Surrogate-model predictions

Calculations on Fddd TiSi$_{2}$(111) grown on Cmc2$_{1}$ Ag$_{2}$GeS$_{3}$(110) with estimated r²SCAN+rVV10 (remark: this method failed a lab check: work of separation) yield a work of separation of 1.29 J/m².

With estimated r²SCAN+rVV10, we obtain for Fm$\bar{3}$m Ni(111) grown on C222$_{1}$ Y$_{3}$TaO$_{7}$(110) (remark: this method failed a lab check: work of separation) a work of separation of 1.69 J/m².

Calculations on Fm$\bar{3}$m Al(111) grown on Pm$\bar{3}$m Ca$_{3}$BiN(100) with estimated r²SCAN+rVV10 (remark: this method failed a lab check: work of separation) yield a work of separation of 1.35 J/m².

Calculations on Sc(0001)/anatase-structured TiO$_{2}$(101) with estimated r²SCAN+rVV10 (remark: this method failed a lab check: a work of adhesion's change between two substrates) yield a work of separation of 2.86 J/m².

Calculations on R-3c Ga2O3(0001) on R-3m Bi2Se3(0001) with estimated r²SCAN+rVV10 yield a work of separation of 0.39 J/m².

Calculations on P4$_{2}$/mnm RuO$_{2}$(110) grown on Cmmm Ta$_{5}$B$_{6}$(010) with estimated r²SCAN+rVV10 yield a work of separation of 3.85 J/m².

Calculations on P6/mmm NbB$_{2}$(10$\bar{1}$1) grown on P6/mmm ScB$_{2}$(0001) with estimated r²SCAN+rVV10 yield a work of separation of 3.99 J/m².

Calculations on Cmce Ga(111) on Ccce AuSn4(001) with estimated r²SCAN+rVV10 yield a work of separation of 1.2 J/m².

Calculations on Fmmm Cs$_{2}$P$_{3}$(111) grown on Cmcm KCuO$_{2}$(010) with estimated r²SCAN+rVV10 yield a work of separation of 0.47 J/m².

With estimated r²SCAN+rVV10, we obtain for R$\bar{3}$m KErTe$_{2}$(10$\bar{1}$4) grown on Pm$\bar{3}$m RbCaF$_{3}$(110) a work of separation of 0.7 J/m².

Calculations on I4/mcm Zr$_{2}$Si(001) grown on Fm$\bar{3}$m Rh(100) with estimated r²SCAN+rVV10 yield a work of separation of 5.42 J/m².

Calculations on Pm$\bar{3}$m TbZn(100) grown on Pnma Ni$_{3}$B(001) with estimated r²SCAN+rVV10 yield a work of separation of 4.13 J/m².

Calculations on Fm$\bar{3}$m Au(110) grown on R$\bar{3}$m PtTe(0001) with estimated r²SCAN+rVV10 yield a work of separation of 1.28 J/m².

Calculations on C2/m Gd3BiO3(20-1) on R3m InSe(0001) with estimated r²SCAN+rVV10 yield a work of separation of 0.78 J/m².

Calculations on Fm$\bar{3}$m ZrN(100) grown on Cmcm ScSi(010) with estimated r²SCAN+rVV10 yield a work of separation of 1.5 J/m².

With estimated r²SCAN+rVV10, we obtain for Al(001)/Y-terminated YB$_{2}$(11$\bar{2}$1) (remark: this method has passed no lab check, and failed one on pairs that react) a work of separation of 2 J/m².

Calculations on P6$_{3}$/mmc Re(10$\bar{1}$1) grown on P6$_{3}$/m AcCl$_{3}$(10$\bar{1}$0) with estimated r²SCAN+rVV10 (remark: this method failed a lab check: work of separation) yield a work of separation of 0.76 J/m².

Calculations on P6$_{3}$/mmc Co(10$\bar{1}$0) grown on I4/mmm HfH$_{2}$(112) with estimated r²SCAN+rVV10 yield a work of separation of 3.44 J/m².

Calculations on I4/m Ti$_{5}$Se$_{4}$(100) grown on R$\bar{3}$m CdCl$_{2}$(0001) with estimated r²SCAN+rVV10 (remark: this method failed a lab check: work of separation) yield a work of separation of 0.25 J/m².

Calculations on Pnnm CrB$_{4}$(001) grown on P$\bar{3}$m1 Ti$_{2}$O(0001) with estimated r²SCAN+rVV10 yield a work of separation of 5.36 J/m².

With estimated r²SCAN+rVV10, we obtain for Fm-3m PaN(100) on Pm-3n Nb3Sn(100) a work of separation of 2.6 J/m².

With estimated r²SCAN+rVV10, we obtain for Fm$\bar{3}$m Co(111) grown on Cmcm AgCuS(110) (remark: this method failed a lab check: work of separation) a work of separation of 2.04 J/m².

Calculations on I4/mcm Co$_{2}$B(101) grown on R$\bar{3}$m RbYS$_{2}$(10$\bar{1}$1) with estimated r²SCAN+rVV10 (remark: this method failed a lab check: work of separation) yield a work of separation of 0.89 J/m².

With estimated r²SCAN+rVV10, we obtain for P6$_{3}$/mmc Ti(0001) grown on P6$_{3}$/mcm Zr$_{5}$Si$_{3}$(0001) a work of separation of 4.08 J/m².